Machine-learning estimates, not calculations

1. cubic Y₂O₃ [Ia3̄, no. 206], Ge–Cd defect pair (Ge(Y)–Cd(Y)): surrogate HSE06 (remark: shallow levels aren't counted) transition level ε(4−/3−) measured from the VBM 5.59 eV
2. monoclinic HfO₂ [P2₁/c, no. 14], Li–H defect pair (Liᵢ–Hᵢ): surrogate HSE06 (remark: shallow levels aren't counted) transition level ε(2−/0) measured from the VBM 5.69 eV